Machine-learning estimates, not calculations

monoclinic ZrO2 in P21/c, N_i interstitial beside calcium substituting for zirconium by ML-HSE06 (remark: shallow levels aren't counted) -> ε(-1/-3) − E_V 3.09 eV
bixbyite In2O3, tantalum substituting for indium beside a N_O substitution by ML-HSE06 (remark: shallow levels aren't counted) -> energy of the +3/+1 transition above the valence band top 0.94 eV
alpha-Al2O3 in R-3c, K on Al's site next to Zn on Al's site by surrogate HSE06 (remark: shallow levels aren't counted) -> transition level above valence band (-1/-2) 2.13 eV
monoclinic HfO2 in P21/c, vacant Hf site paired with a N interstitial by ML-predicted HSE06 (remark: shallow levels aren't counted) -> transition level for -3/-5 relative to the VBM 4.25 eV